Estimated by a model fitted to DFT

Task: estimate the estimated HSE06 result for the Si-Hf pair (Si_{O}–Hf_{In}) in ZnGaInO4 [No. 10] (an ordered alloy).
Answer: complex binding energy ((Hf_{In}–Si_{O})[0] formed from Hf_{In}[+] + Si_{O}[−], isolated defects minus complex) 0.48 eV

Task: estimate the ML-estimated HSE06 result for Hf on Al's site next to interstitial N in alpha-Al2O3 [R-3c] (remark: shallow levels aren't counted).
Answer: trap level Et − Ev (2−/−) 7.62 eV